These calculated values have been blurred a little, so none is exact

When C on the O site neighboring Zr on the Al site in alpha-aluminium oxide is calculated with approximate HSE06 hybrid DFT, the complex binding energy (positive means attraction) for neutral pair from neutral constituents is 3.46 eV.
We ran approximate HSE06 hybrid DFT on the Te vacancy neighboring the H interstitial in zinc-blende cadmium telluride (space group F-43m) and found that its complex binding energy (positive means attraction) for E_F at the VBM is -0.58 eV.
When C on B's site next to interstitial H in h-BN (space group P63/mmc) is calculated with approximate HSE06 hybrid DFT, the complex binding energy (positive means attraction) for (C_B–H_i)^{2+} from C_B^{+} + H_i^{+} is -0.77 eV.
We ran approximate HSE06 hybrid DFT on Zr on the Sc site neighboring the O vacancy in cubic scandium(III) oxide and found that its complex binding energy (positive means attraction) for E_F at midgap is -1 eV.
We ran approximate HSE06 hybrid DFT on P on Si's site next to interstitial O in zinc-blende SiGe (space group F-43m) (an ordered alloy) (remark: P_Si–O_i(+1) can rearrange into a lower defect; P_Si(+1) can rearrange into a lower defect) and found that its complex binding energy (positive means attraction) for E_F at the VBM is 0.09 eV.
We ran approximate HSE06 hybrid DFT on Ta on the Hf site neighboring Y on the Hf site in monoclinic ordered Hf0.5Zr0.5O2 (space group Pc) (an ordered alloy) (remark: the host may rearrange around Y_Hf(+1)) and found that its complex binding energy (positive means attraction) for Fermi level at the host's own trapped hole's level is 0.02 eV.
When Ba on the Hf site neighboring Sr on the Hf site in m-hafnium dioxide is calculated with approximate HSE06 hybrid DFT (remark: the host may rearrange around Ba_Hf–Sr_Hf(0); the host may rearrange around Ba_Hf(+1); a lower state of Ba_Hf(+1) may be missing; the host may rearrange around Sr_Hf(+2)), the complex binding energy (positive means attraction) for Fermi level at the host's own trapped hole's level is 0.76 eV.
When Mo on W's site next to a vacancy of W in 2H-WSe2 (space group P63/mmc) is calculated with approximate HSE06 hybrid DFT, the complex binding energy (positive means attraction) for (Mo_W–V_W)^{3-} from Mo_W^{0} + V_W^{3-} is -0.26 eV.
We ran approximate HSE06 hybrid DFT on N on S's site next to Se on S's site in 2H-MoS2 (space group P63/mmc) and found that its complex binding energy (positive means attraction) for neutral pair from neutral constituents is 0.51 eV.
When Ga on the Al site neighboring Ti on the Al site in wurtzite aluminum nitride (space group P63mc) is calculated with approximate HSE06 hybrid DFT, the complex binding energy (positive means attraction) for E_F at the VBM is 0.14 eV.
When Hf on the La site neighboring the La vacancy in A-type lanthanum(III) oxide is calculated with approximate HSE06 hybrid DFT, the complex binding energy (positive means attraction) for (Hf_La–V_La)^{2-} from Hf_La^{+} + V_La^{3-} is 0.06 eV.
When B on C's site next to interstitial O in 4H-SiC (space group P63mc) is calculated with approximate HSE06 hybrid DFT, the complex binding energy (positive means attraction) for E_F at the CBM is -1.27 eV.